Rough figures, taken from calculations and perturbed at random

## bixbyite In2O3, Ge_In-F_i pair
approximate HSE06 results
remark: Ge_In–F_i can rearrange into a lower defect; F_i can rearrange into a lower defect
complex binding energy with E_F at mid-gap: 0.63 eV

## wurtzite GaN, Sc substituting for Ga and one Mg atom in place of a host Ga atom side by side
approximate HSE06 results
binding energy for all-neutral constituents: 0 eV

## 4H-SiC, Ga occupying one Si site next to a single O interstitial
approximate HSE06 results
transition level above valence band (-1/-3): 3.3 eV

## monoclinic HfO2 (P21/c), nearest-neighbour pair of a single S atom replacing O and one O atom in an interstitial position
approximate HSE06 results
remark: S_O–O_i(+6) has rearranged away from the named sites; S_O–O_i(+6) may not be converged; S_O–O_i(+4) has rearranged away from the named sites
(+6/+4) level measured from the valence band maximum: 0.76 eV

## corundum (Al2O3), Hf atom occupying an Al site next to interstitial H
approximate HSE06 results
pair binding energy for a Fermi level at mid-gap: -0.3 eV

## α-quartz SiO2, one S atom in place of a host O atom paired with an extra H atom between lattice sites at nearest-neighbour distance
approximate HSE06 results
binding energy (positive if they attract) (S_O(0) + H_i(+1) → S_O–H_i(+1)): -0.02 eV

## HfZrO4 (Pc), complex of strontium on the hafnium site and substitutional yttrium on the hafnium sublattice, an ordered alloy
approximate HSE06 results
remark: the host may rearrange around Sr_Hf–Y_Hf(+2); the host may rearrange around Sr_Hf–Y_Hf(+1)
location of ε(+2/+1) above the valence band edge: 0.23 eV

## diamond cubic Si, complex of one N atom in place of a host Si atom and one Bi atom in place of a host Si atom at nearest-neighbour separation
approximate HSE06 results
binding energy of the neutral pair: 1.65 eV

## HfSiO4 (I41/amd), +2 state of the Zn interstitial, zircon-type
approximate r2SCAN results
long-range migration barrier (along [0 0 1]): 0.3 eV

## zinc-blende GaP (F-43m), Cd_Ga substitutional defect directly beside the Si-on-Ga substitution
approximate HSE06 results
reaction energy gain for Cd_Ga(-1) + Si_Ga(+1) → Cd_Ga–Si_Ga(0): 0.34 eV

## rhombohedral LaAlO3, P_i in charge state -1
approximate r2SCAN results
remark: r2SCAN's barrier changed by -0.32 eV from the smaller supercell to the larger, so it may not be converged in the cell's size
activation energy for migration (in all three dimensions): 1.45 eV

## zinc-blende GaAs (F-43m), substitutional O on the As sublattice beside O at an As site
approximate HSE06 results
remark: the host may rearrange around O_As–O_As(0); the host may rearrange around O_As(-1)
pair binding energy at total charge 0: 1.32 eV

## bulk 2H-WS2, N_S-Ta_W pair
approximate HSE06 results
energy lowering upon pairing, N_S(0) + Ta_W(-1) + h⁺ → N_S–Ta_W(0): 0.08 eV

## SnO2, Mn(i) [+2], rutile, unpaired electrons: 5
approximate r2SCAN results
migration barrier (along [0 0 1]): 0.03 eV

## bulk 2H-WSe2, one P atom in place of a host Se atom immediately neighbouring one Ta atom in place of a host W atom
approximate HSE06 results
binding energy (positive if they attract) (P_Se(0) + Ta_W(-1) → P_Se–Ta_W(-1)): 0.23 eV

## monoclinic ZrO2, Ga_Zr substitutional defect and Hf occupying one Zr site side by side
approximate HSE06 results
energy lowering upon pairing, Ga_Zr(0) + Hf_Zr(0) → Ga_Zr–Hf_Zr(0): -0.18 eV